# Approximate values from a learned model (not first-principles results)

crystal; symmetry; theory; remark; result
In6V2Cu3(011) surface; Pmmn; ML-RPBE; -; energy of adsorption of OH (GGA-RPBE) -0.7 eV
monolayer MoTe2 on Ta2Se; -; ML-r2SCAN+rVV10 with HSE06 band edges; this method failed a lab check; n-type barrier height 0.3 eV